Machine-learning estimates for real and hypothetical materials (not first-principles results).

1. FeLa₅Al₂ (Pbam): ML-r²SCAN cohesive energy with SOC 4.03 eV/atom
2. Nb2Se3O14 (P21/c), neutral O vacancy: ML-r²SCAN change in total cell magnetization due to one vacancy 0.000 μB